Estimates, from a fitted model

# ML-estimated volume per atom [Å³]; ML-estimated bulk modulus K [GPa]; ML-estimated melting point [K]; ML-estimated energy of formation [eV/atom]
Pd$_3$Se$_8$O$_8$: 18.8 21.2 698 -0.51
CeNiO3: 11.7 171 1905 -2.69
Ag$_3$SeIO$_4$: 17.0 41.7 801 -0.52
MgSi: 19.1 61 1164 -0.10
Yb5Ni4Al14: 17.6 91 1356 -0.55
LiH$_2$Si$_2$BO$_7$: 9.9 51 999 -2.51
Mn$_6$TlP$_7$S$_{24}$: 22 28.7 1014 -0.60
P21/c MgH14C4N4O10: 9.0 19.2 484 -1.04
Ba$_{15}$Nd$_2$Mn$_3$Cu$_9$As$_{16}$: 27 50 1477 -0.99
Cu$_3$GeH$_6$Ti$_2$O$_4$N: 9.9 70 900 -1.05
LaYb2Ga2: 28 45.2 1183 -0.52
CeFe2Ga3: 17.0 104 1366 -0.41
Cd(AuF$_4$)F: 15.0 27.2 740 -1.64
TlSb$_2$S$_4$F: 24 23.1 758 -0.58
Sc$_{0.26}$Ga$_{0.74}$CO$_3$: 11.2 103 1175 -1.99
I$_6$K$_{1.94}$PtRb$_{0.06}$: 38 14.9 721 -0.85
Cd$_2$Te$_2$PdO$_8$: 13.2 101 1265 -1.19
Pca2$_1$ NiSn$_5$N$_3$H$_9$I$_2$: 17.6 19.9 572 -0.22
B$_3$AsPb$_3$O$_{10}$: 13.1 64 1111 -1.94
Zn$_{1.8}$Fe$_{1.2}$N: 11.6 144 1249 -0.20
RbLa$_2$Br$_7$: 33 21.4 951 -2.30
Cu$_3$H$_{16}$C$_3$Se$_4$N$_2$O$_{14}$: 10.2 27.3 531 -0.76
Pt$_3$C$_{10}$F$_2$O$_{12}$: 16.2 16.4 565 -0.85
Mg4Ta0.5Nb1.5O9: 10.7 151 2041 -3.08
KMgTa2O6F: 13.7 101 1745 -3.08
LaBiSeO$_6$: 14.3 118 1416 -1.90
BaSr2Si2O7: 14.7 87 1947 -3.40
P2$_1$/m Ta$_2$K$_{1.6}$Tl$_{0.4}$P$_7$HO$_{24}$: 14.3 31.3 1086 -2.50
Rb$_2$Cd$_3$P$_4$O$_{14}$: 14.3 54 1331 -2.32
La$_4$Ti(SeO)$_4$: 21 75 1838 -2.94
Cs$_3$CuAsHClO$_5$: 21 24.8 907 -1.64
SrLu$_3$AgP$_4$S$_{16}$: 23 36.6 1193 -1.10